Output of a DFT surrogate for materials that may not exist

[ML-r2SCAN] Hf3Os deposited on amorphous HfSiO4 (remark: a learned potential made the glass): work of separation with slabs frozen at the interface geometry = 2.8 J/m²
[ML-r2SCAN] crystalline Hf3TaC4 deposited on amorphous Al2O3, interfacial oxygen 4.5 nm⁻² (remark: a learned potential made the glass): work of separation with slabs frozen at the interface geometry = 2.8 J/m²
[ML-r2SCAN] W3Ti deposited on amorphous HfO2, interfacial oxygen 7 nm⁻² (remark: a learned potential made the glass): work of separation with slabs frozen at the interface geometry = 3.3 J/m²
[ML-r2SCAN] crystalline Zr3Nb on amorphous HfSiO4 (remark: a learned potential made the glass): work of separation with slabs frozen at the interface geometry = 3.1 J/m²
[ML-r2SCAN] TiSc deposited on amorphous HfSiO4 (remark: a learned potential made the glass): work of separation with slabs frozen at the interface geometry = 3.5 J/m²
[ML-r2SCAN] Mn3W on amorphous Al2O3 (remark: a learned potential made the glass): work of separation with slabs frozen at the interface geometry = 2.3 J/m²
[ML-r2SCAN] crystalline VN on amorphous HfO2 (remark: a learned potential made the glass): work of separation with slabs frozen at the interface geometry = 1.8 J/m²
[ML-r2SCAN] crystalline Nb3TiC4 deposited on amorphous ZrO2 (remark: a learned potential made the glass): work of separation with slabs frozen at the interface geometry = 1.7 J/m²
[ML-r2SCAN] Cr3Zr on amorphous ZrO2 with 4.5 O/nm² between them (remark: a learned potential made the glass): work of separation with slabs frozen at the interface geometry = 3.6 J/m²
[ML-r2SCAN] InPt3 on amorphous HfO2 (remark: a learned potential made the glass): work of separation with slabs frozen at the interface geometry = 1.3 J/m²
[ML-r2SCAN] crystalline Nb3Mo deposited on amorphous HfO2, interfacial oxygen 4.5 nm⁻² (remark: a learned potential made the glass): work of separation with slabs frozen at the interface geometry = 3.1 J/m²
[ML-r2SCAN] largely disordered RuTa on amorphous HfSiO4 with 2 O/nm² between them (remark: a learned potential made the glass): work of separation with slabs frozen at the interface geometry = 2.3 J/m²
[ML-r2SCAN] Cr3Co deposited on amorphous ZrO2, interfacial oxygen 7 nm⁻² (remark: a learned potential made the glass): work of separation with slabs frozen at the interface geometry = 2.7 J/m²
[ML-r2SCAN] W3Pt deposited on amorphous Al2O3, interfacial oxygen 2 nm⁻² (remark: a learned potential made the glass): work of separation with slabs frozen at the interface geometry = 2.3 J/m²
[ML-r2SCAN] VRe deposited on amorphous SiO2 (remark: a learned potential made the glass): work of separation with slabs frozen at the interface geometry = 2.1 J/m²
[ML-r2SCAN] Pt3La on amorphous Al2O3 (remark: a learned potential made the glass): work of separation with slabs frozen at the interface geometry = 1.9 J/m²
[ML-r2SCAN] crystalline TaAlN2 deposited on amorphous SiO2 (remark: a learned potential made the glass): work of separation with slabs frozen at the interface geometry = 1.6 J/m²
[ML-r2SCAN] OsBi deposited on amorphous HfSiO4 (remark: a learned potential made the glass): work of separation with slabs frozen at the interface geometry = 0.1 J/m²
[ML-r2SCAN] Ti3Re deposited on amorphous HfO2 (remark: a learned potential made the glass): work of separation with slabs frozen at the interface geometry = 3.8 J/m²
[ML-r2SCAN] La deposited on amorphous ZrO2, interfacial oxygen 2 nm⁻² (remark: a learned potential made the glass): work of separation with slabs frozen at the interface geometry = 4.3 J/m²
[ML-r2SCAN] crystalline MoNb deposited on amorphous Al2O3, interfacial oxygen 4.5 nm⁻² (remark: a learned potential made the glass): work of separation with slabs frozen at the interface geometry = 2.0 J/m²
[ML-r2SCAN] largely disordered TiV deposited on amorphous ZrO2, interfacial oxygen 4.5 nm⁻² (remark: a learned potential made the glass): work of separation with slabs frozen at the interface geometry = 4.1 J/m²
[ML-r2SCAN] Fe3Ti deposited on amorphous HfO2 (remark: a learned potential made the glass): work of separation with slabs frozen at the interface geometry = 3.2 J/m²
[ML-r2SCAN] Mg3Re deposited on amorphous ZrO2 (remark: a learned potential made the glass): work of separation with slabs frozen at the interface geometry = 2.0 J/m²
[ML-r2SCAN] Si3Ru deposited on amorphous HfO2 (remark: a learned potential made the glass): work of separation with slabs frozen at the interface geometry = 1.8 J/m²
[ML-r2SCAN] crystalline ZrNi deposited on amorphous HfSiO4 (remark: a learned potential made the glass): work of separation with slabs frozen at the interface geometry = 2.7 J/m²
[ML-r2SCAN] Hf3Ir deposited on amorphous ZrO2, interfacial oxygen 7 nm⁻² (remark: a learned potential made the glass): work of separation with slabs frozen at the interface geometry = 3.9 J/m²
[ML-r2SCAN] Pb3Tc on amorphous SiO2 (remark: a learned potential made the glass): work of separation with slabs frozen at the interface geometry = 0.0 J/m²
[ML-r2SCAN] PbZr on amorphous HfO2 (remark: a learned potential made the glass): work of separation with slabs frozen at the interface geometry = 1.4 J/m²
[ML-r2SCAN] crystalline AgIr deposited on amorphous HfO2, interfacial oxygen 2 nm⁻² (remark: a learned potential made the glass): work of separation with slabs frozen at the interface geometry = 1.9 J/m²
[ML-r2SCAN] crystalline W3AlN4 on amorphous HfSiO4 with 2 O/nm² between them (remark: a learned potential made the glass): work of separation with slabs frozen at the interface geometry = 1.4 J/m²
[ML-r2SCAN] crystalline Nb3Ta on amorphous SiO2 (remark: a learned potential made the glass): work of separation with slabs frozen at the interface geometry = 2.4 J/m²